* AgLiRbS4Sb(100) surface (I-4, No. 82): ML-r2SCAN+rVV10 ionization potential 5.75 eV